* Y2NiPdO6 (space group P21/c, monoclinic): ML-r²SCAN+U effective mass (holes) 2.32 m_e
* Ba6N2Te3 (space group R-3c): ML-r²SCAN+rVV10 effective mass (holes) 1.11 m_e
* CaTiOF4 (space group Pbcm, orthorhombic): ML-r²SCAN effective mass (holes) 3.9 m_e
* silver orthosilicate (space group P42/n, tetragonal): ML-r²SCAN effective mass (holes) 1.57 m_e
* GaO2 (space group I212121, orthorhombic): ML-r²SCAN effective mass (holes) 5.5 m_e
* Zn3MoO6 (space group C2, monoclinic): ML-r²SCAN effective mass (holes) 2.26 m_e
* Ta4Se9Br8 (space group I4mm): ML-r²SCAN+rVV10 effective mass (holes) 3.5 m_e
* Sr3Al10TiO20 (space group C2/m, monoclinic): ML-r²SCAN effective mass (holes) 4.2 m_e
* Mg2AgBiSe4 (space group P2/m, monoclinic): ML-r²SCAN+rVV10 effective mass (holes) 0.41 m_e
* CsLiZrF6 (space group P-31c, trigonal): ML-r²SCAN effective mass (holes) 22.0 m_e
* titanium(IV) oxysulfate (space group P212121, orthorhombic): ML-r²SCAN effective mass (holes) 4.5 m_e
* NaRu2V3O12 (space group P-1, triclinic): ML-r²SCAN+U+rVV10 effective mass (holes) 5.2 m_e
* EuMgRuH6 (space group F-43m): ML-r²SCAN effective mass (holes) 23.2 m_e
* Cs2AlAgBiCl9 (space group Fm-3m, cubic): ML-r²SCAN+rVV10 effective mass (holes) 0.89 m_e
* Ga4Se3S (space group P63/mmc, hexagonal): ML-r²SCAN+rVV10 effective mass (holes) 0.43 m_e
* CsSbS6 (space group P21/c): ML-r²SCAN+rVV10 effective mass (holes) 3.4 m_e